Estimates from a network trained on simulations for materials that may not exist.

[ML-r2SCAN] Zr2Ag deposited on InAlP2(001): interfacial energy per unit area (γ_int) = -1.17 J/m2
[ML-r2SCAN] VSn2 deposited on InP(100): interfacial energy per unit area (γ_int) = 0.66 J/m2
[ML-r2SCAN] Mo2C deposited on AlGaN2(0001): interfacial energy per unit area (γ_int) = 1.12 J/m2
[ML-r2SCAN] Hf2Cu on diamond(111): interfacial energy per unit area (γ_int) = 2.24 J/m2